Read every value below as a machine-learned estimate of what the stated method would give, not as a calculation or measurement. Some random noise has been added.

Question: For a film of Mo(110) on Nb2O5(111) with 0.86 ML of silicon at the interface (remark: this method failed a lab check: a work of adhesion's change between two substrates), what is the film-substrate work of separation (including relaxation, with the impurity remaining on the surface where it is more stable) in surrogate r²SCAN+rVV10? Answer: 1.1 J m-2.
This section concerns the Zn(0001)/Al-terminated Ti2AlC(0001) junction incorporating chlorine at an areal density of 7.1 nm^-2 (remark: this method has passed no lab check, and failed one on pairs that react), whose relaxed separation energy per unit area in surrogate r²SCAN+rVV10 is about 0.27 J m-2.
Surrogate DFT-r2SCAN relaxed work of adhesion for Ru(0001) on MoO3(100) with 1/3 ML of carbon trapped beneath the film (remark: not checked against measurements): 0.5 J m-2.
In surrogate r²SCAN+rVV10, the relaxed work of separation (impurity left on the energetically preferred surface) associated with TaN-terminated ε-TaN-structured TaN(11-21) coated with Pb(001), with an amount of aluminum equivalent to 1 ML at the boundary (remark: this method has passed no lab check, and failed one on pairs that react) is 1.4 J m-2.
Note on a film of AgMg(110) on GaN(10-10) with sulfur at an areal density of 8.1 nm^-2 at the interface (remark: not checked against measurements): work of separation with surrogate DFT-r2SCAN is about 0.48 J m-2.
Property: relaxed separation work; system: an interface holding 12.2 atoms/nm² of nitrogen between Cu(001) and SnO(001) (remark: not checked against measurements); surrogate DFT-r2SCAN value: 0.1 J m-2.
This section concerns RuAl(110) deposited over 3.5 atoms of hydrogen per square nanometre on W2C(101) (remark: not checked against measurements), whose interfacial work of separation (both surfaces relaxed, impurity retained by the one that binds it more strongly) in surrogate DFT-r2SCAN is 3.35 J m-2.
For a system consisting of a film of Co(0001) on baddeleyite-structured HfO2(111) with 14.4 chlorine atoms per square nanometre at the interface (remark: this method failed a lab check: a work of adhesion's change between two substrates), the surrogate r²SCAN+rVV10 impurity-modified work of separation is 0.7 J m-2.
The surrogate DFT-r2SCAN prediction for the film-substrate work of separation (including relaxation, with the impurity remaining on the surface where it is more stable) of Sn(100) on SrO(110) with 5.4 atoms/nm² of chromium trapped beneath the film (remark: not checked against measurements) is 1.2 J m-2.
In the surrogate DFT-r2SCAN description of Co(0001) on corundum-structured In2O3(01-12) with 1.4e15 oxygen atoms per square centimetre between them (remark: not checked against measurements), the relaxed separation work (lower of the values for leaving the impurity on the film or on the substrate) is 0.2 J m-2.
Within the surrogate DFT-r2SCAN approximation, the interfacial work of separation for the CoAl(110)/V-terminated VB2(0001) interface after the addition of manganese at a dose of 7.1e14 cm^-2 (remark: not checked against measurements) takes the value about 3.40 J m-2.
This section concerns Ni(111) bonded to tetragonal zirconia-structured ZrO2(001) with 1.3e15 carbon atoms per square centimetre in between (remark: not checked against measurements), whose relaxed work of separation in surrogate DFT-r2SCAN is about 0.1 J m-2.
In the surrogate DFT-r2SCAN description of NiAl(110) on B-terminated ZrB2(0001) with nitrogen at 1/2 monolayer coverage trapped beneath the film (remark: not checked against measurements), the relaxed work of separation is 1.25 J m-2.
Within the surrogate DFT-r2SCAN approximation, the separation energy per unit area (after relaxation, impurity kept on the side that minimizes the energy) for Ni(001) bonded to TiO2-terminated SrTiO3(001) with carbon at a coverage of 1/2 ML in between (remark: not checked against measurements) takes the value 1.0 J m-2.
The entry for Pd(111) on Ta2O5(100) with boron at 10.3 atoms per nm² between them (remark: this method failed a lab check: a work of adhesion's change between two substrates) records the surrogate r²SCAN+rVV10 work of separation after relaxation as 0.91 J m-2.
At the surrogate r²SCAN+rVV10 level, the relaxed film-substrate work of separation for the Pb(111)/B-terminated ZrB2(0001) interface after the addition of 6.4e14 boron atoms per square centimetre (remark: this method has passed no lab check, and failed one on pairs that react) is 1.1 J m-2.
The predicted separation energy per unit area (after relaxation, impurity kept on the side that minimizes the energy) for the Mo(110)/B-terminated TiB2(0001) interface after the addition of chlorine at a coverage of 0.78 ML (remark: not checked against measurements), using surrogate DFT-r2SCAN, is about 0.35 J m-2.
